Estimates for ideal, clean interfaces

R-3m Pt2Te3(0001) on Cmcm YSi(001); ML-estimated r²SCAN+rVV10; work of separation per unit area 0.98 J/m2
P63/mmc Hf(10-10) on R-3c AlF3(01-12); ML-estimated r²SCAN+rVV10 (remark: this method failed a lab check: work of separation); work of separation per unit area 1.03 J/m2
Co (0001) on a PdSi (111) substrate; ML-estimated r²SCAN+rVV10 (remark: this method has passed no lab check, and failed one on pairs that react); interface separation energy 3.41 J/m2
CoGa<sub>3</sub> (001)/PtGeSe (100); ML-estimated r²SCAN+rVV10 (remark: this method failed a lab check: work of separation); work of separation per unit area 2.27 J/m2
La<sub>2</sub>TiO<sub>5</sub> (001)/RbSmO<sub>2</sub> (10-14); ML-estimated r²SCAN+rVV10; work of separation per unit area 1.26 J/m2
HfSi (210)/MgTiO<sub>3</sub> (01-12); ML-estimated r²SCAN+rVV10 (remark: this method failed a lab check: work of separation); work of separation per unit area 1.81 J/m2
Bi<sub>4</sub>Se<sub>3</sub> (0001)/AuZn (111); ML-estimated r²SCAN+rVV10; work of separation per unit area 0.98 J/m2
Er (0001)/BeSe (110); ML-estimated r²SCAN+rVV10 (remark: this method failed a lab check: work of separation); work of separation per unit area 1.58 J/m2
TaMoN (001)/Ca<sub>2</sub>Si (100); ML-estimated r²SCAN+rVV10 (remark: this method failed a lab check: work of separation); work of separation per unit area 0.91 J/m2
I4/mmm NbGa3(101) on Immm K2PtS2(011); ML-estimated r²SCAN+rVV10 (remark: this method failed a lab check: work of separation); work of separation per unit area 0.69 J/m2
Fm-3m NaF(100) on Pnna GeAsSe(001); ML-estimated r²SCAN+rVV10; work of separation per unit area 0.22 J/m2
Sc<sub>3</sub>InN (100)/Ca<sub>2</sub>Pt<sub>3</sub>O<sub>8</sub> (0001); ML-estimated r²SCAN+rVV10 (remark: this method failed a lab check: work of separation); work of separation per unit area 5.67 J/m2
La (111) on a corundum-structured Al<sub>2</sub>O<sub>3</sub> (0001) substrate; ML-estimated r²SCAN+rVV10 (remark: this method failed a lab check: a work of adhesion's change between two substrates); interface separation energy 1.9 J/m2
YNi<sub>2</sub> (110)/SmRh (100); ML-estimated r²SCAN+rVV10; work of separation per unit area 3.95 J/m2
Zr<sub>2</sub>Si (001)/MgO (100); ML-estimated r²SCAN+rVV10 (remark: this method failed a lab check: work of separation); work of separation per unit area 1.54 J/m2
P-62m TaN(11-20) on Pnma GdAlO3(001); ML-estimated r²SCAN+rVV10 (remark: this method failed a lab check: work of separation); work of separation per unit area 1.73 J/m2